| Compound | Theory | Remark | Schottky barrier to the conduction band [eV] |
|---|---|---|---|
| orthorhombic AuSn4(110)/orthorhombic FeP2(101) interface | ML-r2SCAN+rVV10 with HSE06 band edges | this method failed a lab check | 0.81 |
| P21212 Pd7Se4(010) on I41/amd TiO2(101) | ML-r2SCAN+rVV10 with HSE06 band edges | this method failed a lab check | 0.30 |
| AlB2-type YSi2(10-10)/zinc-blende BeTe(100) interface, coincidence cell 2 | ML-r2SCAN+rVV10 with HSE06 band edges | this method failed a lab check | 1.88 |
| tetragonal MnIr(112)/orthorhombic MoO3(100) interface | ML-r2SCAN+rVV10 with HSE06 band edges | this method failed a lab check | 0.31 |
| tetragonal CoGa3(001)/hexagonal CuScO2(10-10) interface | ML-r2SCAN+rVV10 with HSE06 band edges | this method failed a lab check | 1.66 |
| hexagonal YGa2(11-20)/orthorhombic GdAlO3(110) interface | ML-r2SCAN+rVV10 with HSE06 band edges | this method failed a lab check; 4f levels left out | 2.71 |
| fcc Pd(100)/tetragonal TeO2(101) interface | ML-r2SCAN+rVV10 with HSE06 band edges | this method failed a lab check | 1.91 |
| P21212 Pd7Se4(010) on P63mc ZnO(10-10) | ML-r2SCAN+rVV10 with HSE06 band edges | this method failed a lab check | 0.46 |
| P213 PtAl(110) on P-3m1 CaMg2N2(0001) | ML-r2SCAN+rVV10 with HSE06 band edges | this method failed a lab check | 2.05 |
| cubic Ir(111)/orthorhombic Si2N2O(110) interface | ML-r2SCAN+rVV10 with HSE06 band edges | this method failed a lab check | 4.34 |
| Im-3m Na(100) on Fm-3m SrO(100) | ML-r2SCAN+rVV10 with HSE06 band edges | this method failed a lab check | 1.13 |
| fcc Ni(111)/wurtz-stannite Cu2CdSiS4(010) interface | ML-r2SCAN+rVV10 with HSE06 band edges | this method failed a lab check | 1.05 |